Crystal	Space group	System	Method	Remark	Midgap formation energy [eV]
TiGe2O6	C2/c	F on O's site, in the growth that favours it most	ML-r²SCAN with HSE06 band edges	further charges may be stable	-0.42
Be3CdTe4	P-43m	Be monovacancy (V_Be), at the allowed chemical potentials that minimize its formation energy	ML-r²SCAN+rVV10 with HSE06 band edges	further charges may be stable	-0.16